Estimates for ideal, clean interfaces

We ran ML-predicted r²SCAN+rVV10 on a TaNi2(110) [I4/mmm]/MgMoN2(10-10) [P63/mmc] stack (remark: this method failed a lab check: work of separation) and found that its work of separation (WoS) is 2.01 J m-2.
We ran ML-predicted r²SCAN+rVV10 on a TiAl3(101) [I4/mmm]/YRh2(111) [Fd-3m] stack and found that its work of separation (WoS) is 3.69 J m-2.
We ran ML-predicted r²SCAN+rVV10 on Pm-3m YPd3(110) on Fd-3m LaPt2(110) and found that its work of separation (WoS) is 3.66 J m-2.
We ran ML-predicted r²SCAN+rVV10 on a Co2MnSi(111) [Fm-3m]/TaAs2(20-1) [C2/m] stack and found that its work of separation (WoS) is 3.06 J m-2.
When P6/mmm ScB2(10-11) on P-4m2 Si3Ge(112) [diamond structure (110)] is calculated with ML-predicted r²SCAN+rVV10 (remark: this method failed a lab check: work of separation), the work of separation (WoS) is 2.5 J m-2.
We ran ML-predicted r²SCAN+rVV10 on Fm-3m Pt(111) on P21/m Nb2Se3(10-1) and found that its work of separation (WoS) is 1.59 J m-2.
When P213 RuGe(100) on P4/nmm BaHI(001) is calculated with ML-predicted r²SCAN+rVV10, the work of separation (WoS) is 0.8 J m-2.
We ran ML-predicted r²SCAN+rVV10 on a Nb(110) [Im-3m]/Ni2Si(100) [Pnma] stack and found that its work of separation (WoS) is 4.27 J m-2.
When MgAl2O4(001) covered by Rh(111) is calculated with ML-predicted r²SCAN+rVV10 (remark: this method failed a lab check: a work of adhesion's change between two substrates), the interfacial cleavage energy is 1.13 J m-2.
We ran ML-predicted r²SCAN+rVV10 on a Dy2O2Te(101) [I4/mmm]/Bi2O2S(011) [Pnnm] stack and found that its work of separation (WoS) is 1.4 J m-2.
When P3112 V6C5(0001) on Cmcm HfGe2(010) is calculated with ML-predicted r²SCAN+rVV10, the work of separation (WoS) is 3.65 J m-2.
We ran ML-predicted r²SCAN+rVV10 on an AlInP2(112) [P-4m2] [zincblende (110)]/ZnAl2O4(110) [Fd-3m] stack and found that its work of separation (WoS) is 1.51 J m-2.
We ran ML-predicted r²SCAN+rVV10 on a Sn(110) [I41/amd]/PtS(101) [P42/mmc] stack (remark: this method failed a lab check: work of separation) and found that its work of separation (WoS) is 1.51 J m-2.
When a MoC(11-20) [P-6m2]/YTaO4(001) [P2/c] stack is calculated with ML-predicted r²SCAN+rVV10 (remark: this method failed a lab check: work of separation), the work of separation (WoS) is 1.99 J m-2.
When Pm-3m LuPd(100) on Pm-3m ScPt(111) is calculated with ML-predicted r²SCAN+rVV10, the work of separation (WoS) is 3.38 J m-2.
When Fm-3m LuN(100) on Cmcm InI(010) is calculated with ML-predicted r²SCAN+rVV10, the work of separation (WoS) is 0.6 J m-2.